Properties predicted by machine learning for real and hypothetical materials:

At the ML-r²SCAN level, Pu2Pd (space group Pnma) shows a heat of formation of -0.5 eV per atom.
At the ML-r²SCAN level, ORhVY (space group #129) shows a heat of formation of -1.8 eV per atom.
According to ML-r²SCAN, Fr₅O₁₆Ti₈ (space group #1) has a heat of formation of -2.8 eV per atom.
At the ML-r²SCAN level, Ba₂O₇SrTi₂ (space group #166) shows a heat of formation of -3.4 eV per atom.